# Learned estimates of DFT results for possibly hypothetical materials

crystal; symmetry; method; remark; result
InAs/ZnTe0.1875Se0.8125 heterostructure on InP(001); -; ML-HSE06+SOC; this method failed a lab check; valence band offset (InAs relative to ZnSe0.8125Te0.1875) 0.66 eV
AgMgFe2Te4; #160; ML-r2SCAN; -; rigidity modulus 12.3 GPa